Machine-learning estimates for materials that may not exist (not simulated directly):

Calculations on non-crystalline As-Zn-Sb (33 at.% Zn and 32 at.% Sb, balance As) with ML-r²SCAN+rVV10 (remark: a learned potential made the glass) yield a density (d) of 5.71 g/cm³.
With ML-r²SCAN+rVV10, we obtain for non-crystalline (Ge0.52Zr0.48)O2 (remark: a learned potential made the glass) a density (d) of 4.76 g/cm³.
Calculations on non-crystalline Te-S-As (23 at.% S and 3 at.% As, balance Te) with ML-r²SCAN+rVV10 (remark: a learned potential made the glass) yield a density (d) of 5.13 g/cm³.
With ML-r2SCAN, we obtain for amorphous Fe67Si22Nb6Al5 (remark: a learned potential made the glass) a density (d) of 6.81 g/cm³.
Calculations on non-crystalline Ge-Te-Se-S (28 at.% Te, 27 at.% Se and 15 at.% S, balance Ge) with ML-r²SCAN+rVV10 (remark: a learned potential made the glass) yield a density (d) of 4.42 g/cm³.
Calculations on non-crystalline lanthanum hafnium yttrium tantalum oxide (La0.38Hf0.26Y0.21Ta0.15O1.78) with ML-r²SCAN+rVV10 (remark: a learned potential made the glass) yield a density (d) of 7.16 g/cm³.
Calculations on non-crystalline Al-La-Nb-O (cation ratio Al:La:Nb = 76:13:11) with ML-r²SCAN+rVV10 (remark: a learned potential made the glass) yield a density (d) of 3.99 g/cm³.
With ML-r²SCAN+rVV10, we obtain for non-crystalline Ge-Sb-Te (36 at.% Sb and 19 at.% Te, balance Ge) (remark: a learned potential made the glass) a density (d) of 5.72 g/cm³.
Calculations on non-crystalline Te-Si-S-Se (26 at.% Si, 21 at.% S and 19 at.% Se, balance Te) with ML-r²SCAN+rVV10 (remark: a learned potential made the glass) yield a density (d) of 3.65 g/cm³.
Calculations on amorphous Ba55Pd33Sr12 oxide with ML-r²SCAN+rVV10 (remark: a learned potential made the glass) yield a density (d) of 5.66 g/cm³.
With ML-r²SCAN+rVV10, we obtain for non-crystalline titanium tellurium barium lead oxide (Ti0.38Te0.26Ba0.2Pb0.16O1.64) (remark: a learned potential made the glass) a density (d) of 5.40 g/cm³.
With ML-r²SCAN+rVV10, we obtain for non-crystalline zirconium germanium sodium oxide (Zr0.7Ge0.18Na0.12O1.82) (remark: a learned potential made the glass) a density (d) of 5.02 g/cm³.
Calculations on non-crystalline InSe3 with ML-r²SCAN+rVV10 (remark: a learned potential made the glass) yield a density (d) of 5.08 g/cm³.
Calculations on non-crystalline tantalum hafnium barium oxide (Ta0.51Hf0.41Ba0.08O2.175) with ML-r²SCAN+rVV10 (remark: a learned potential made the glass) yield a density (d) of 8.17 g/cm³.
Calculations on non-crystalline aluminum yttrium hafnium oxide (Al0.54Y0.25Hf0.21O1.605) with ML-r²SCAN+rVV10 (remark: a learned potential made the glass) yield a density (d) of 5.30 g/cm³.
Calculations on amorphous Zr53Zn37Al10 oxide with ML-r²SCAN+rVV10 (remark: a learned potential made the glass) yield a density (d) of 5.31 g/cm³.
Calculations on non-crystalline Si-Se-As (41 at.% Se and 18 at.% As, balance Si) with ML-r²SCAN+rVV10 (remark: a learned potential made the glass) yield a density (d) of 3.46 g/cm³.
Calculations on a-Co-Al (8 at.% Al, balance Co) with ML-r2SCAN (remark: a learned potential made the glass) yield a density (d) of 8.40 g/cm³.
With ML-r²SCAN+rVV10, we obtain for non-crystalline As-Ge-Te-In (12 at.% Ge, 11 at.% Te and 7 at.% In, balance As) (remark: a learned potential made the glass) a density (d) of 5.16 g/cm³.
With ML-r²SCAN+rVV10, we obtain for non-crystalline Sb-Ge-S (17 at.% Ge and 10 at.% S, balance Sb) (remark: a learned potential made the glass) a density (d) of 5.75 g/cm³.
Calculations on non-crystalline tin silicon indium oxide (Sn0.56Si0.27In0.17O1.915) with ML-r²SCAN+rVV10 (remark: a learned potential made the glass) yield a density (d) of 5.46 g/cm³.
With ML-r²SCAN+rVV10, we obtain for non-crystalline indium tin phosphorus oxide (In0.74Sn0.18P0.08O1.67) (remark: a learned potential made the glass) a density (d) of 6.49 g/cm³.
Calculations on non-crystalline B-Mo-Cu-W (36 at.% Mo, 10 at.% Cu and 6 at.% W, balance B) with ML-r2SCAN (remark: a learned potential made the glass) yield a density (d) of 8.82 g/cm³.
With ML-r²SCAN+rVV10, we obtain for non-crystalline Se-Si (14 at.% Si, balance Se) (remark: a learned potential made the glass) a density (d) of 3.85 g/cm³.